Surrogate-model predictions for real and hypothetical materials (not calculations):

β-Al₀.₇₅In₀.₅Ga₀.₇₅O₃–β-Ga₂O₃ heterointerface, coherently strained to (2̄01)-oriented β-Al₁.₂₅Ga₀.₇₅O₃
functional: an ML model of a dielectric-dependent hybrid+SOC
remark: this method failed a lab check
valence band offset Ev(β-Al₀.₇₅In₀.₅Ga₀.₇₅O₃) − Ev(β-Ga₂O₃): 0.36 eV

β-(AlₓGa₁₋ₓ)₂O₃ (x = 0.75)–β-Ga₂O₃ heterointerface, coherently strained to (2̄01)-oriented β-Ga₂O₃
functional: an ML model of a dielectric-dependent hybrid+SOC
remark: this method failed a lab check
valence band offset Ev(β-Al₁.₅Ga₀.₅O₃) − Ev(β-Ga₂O₃): -0.35 eV